{"compound": "Se dissolved in Co (hcp) at 500 K", "method": "ML-DFT-r2SCAN", "free energy of segregation to grain boundaries [eV]": -0.73}
{"compound": "interface of PbHfO₃ with BaSnO₃ on a (001) La₀.₅Bi₀.₅In₀.₅Lu₀.₅O₃ substrate", "method": "an ML model of a dielectric-dependent hybrid+SOC", "remark": "this method failed a lab check", "hole barrier from the first layer into the second [eV]": 1.22}
{"compound": "K2SnTe3", "space_group": "Cmce", "method": "ML-r2SCAN+rVV10", "mean lattice thermal conductivity with one isotope of each element at 300 K by the Boltzmann equation in r2SCAN [W/(m K)]": 0.53}
{"compound": "LiCuAl₄", "space_group": "I4/mmm, No. 139", "method": "ML-DFT-r2SCAN", "plasma energy in r2SCAN [eV]": 7.09}